| Crystal | Theory | Remark | Work of separation [J/m²] |
|---|---|---|---|
| Im-3m Na(110) on I4/mmm K2MgH4(001) | ML-r2SCAN+rVV10 | this method failed a lab check | 0.13 |
| cubic K2O(111) with a hexagonal Os(10-10) overlayer | ML-r2SCAN+rVV10 | this method failed a lab check | 0.68 |
| rhombohedral Bi2Te2Se(0001) with a hexagonal Hf5Ge3(0001) overlayer | ML-r2SCAN+rVV10 | this method failed a lab check | 2.17 |
| tetragonal CsN3(110) with a cubic Li2S(111) overlayer | ML-r2SCAN+rVV10 | this method failed a lab check | 0.31 |
| tetragonal LaOF(001) with a cubic Cu3NbS4(100) overlayer | ML-r2SCAN+rVV10 | this method failed a lab check | 0.80 |
| monoclinic Bi2Ti4O11(100) with a cubic ScAl3(100) overlayer | ML-r2SCAN+rVV10 | this method failed a lab check | 1.58 |
| Cmcm FeAl6(111) on R-3c Al2O3(0001), fit 2 | ML-r2SCAN+rVV10 | this method failed a lab check | 1.52 |
| cubic BP(110) with a tetragonal MgF2(100) overlayer | ML-r2SCAN+rVV10 | this method failed a lab check | 0.71 |
| tetragonal TlInSe2(110) with a cubic Ag(110) overlayer | ML-r2SCAN+rVV10 | this method failed a lab check | 0.71 |
| tetragonal Nb3B2(110) with a cubic PrMg2(111) overlayer, lattice match 2 | ML-r2SCAN+rVV10 | this method failed a lab check | 3.05 |
| tetragonal WB(001) with a cubic LaSe(100) overlayer | ML-r2SCAN+rVV10 | this method failed a lab check | 2.02 |
| tetragonal BaTiO3(100) with a tetragonal NbP(103) overlayer | ML-r2SCAN+rVV10 | this method failed a lab check | 1.01 |
| hexagonal PbI2(0001) [4H polytype] with a cubic LiF(100) overlayer | ML-r2SCAN+rVV10 | this method failed a lab check | 0.19 |
| tetragonal CuInSe2(110) with a cubic TlCl(110) overlayer, lattice match 2 | ML-r2SCAN+rVV10 | this method failed a lab check | 0.53 |
| tetragonal WSi2(001) with a cubic PrHg(100) overlayer | ML-r2SCAN+rVV10 | this method failed a lab check | 3.34 |
| trigonal MgO2H2(0001) with a hexagonal WC(10-10) overlayer | ML-r2SCAN+rVV10 | this method failed a lab check | 0.41 |
| cubic CaF2(111) with an orthorhombic YCuS2(001) overlayer | ML-r2SCAN+rVV10 | this method failed a lab check | 0.43 |
| cubic Ag(111) with a cubic ScAl3(111) overlayer | ML-r2SCAN+rVV10 | this method failed a lab check | 2.30 |
| cubic K2S(110) with a cubic ZnS(110) overlayer | ML-r2SCAN+rVV10 | this method failed a lab check | 0.67 |
| orthorhombic NaMgF3(010) with a tetragonal MnPt(110) overlayer, lattice match 2 | ML-r2SCAN+rVV10 | this method failed a lab check | 0.85 |
| cubic MgS(100) with a cubic RbBr(100) overlayer | ML-r2SCAN+rVV10 | this method failed a lab check | 0.24 |
| Fm-3m Xe(100) on R-3m KLuS2(0001) | ML-r2SCAN+rVV10 | this method failed a lab check | 0.12 |
| rhombohedral MoS2(0001) with a tetragonal YSi2(103) overlayer | ML-r2SCAN+rVV10 | this method failed a lab check | 0.43 |
| cubic FeNi3(110) with a hexagonal MoP(10-10) overlayer | ML-r2SCAN+rVV10 | this method failed a lab check | 3.92 |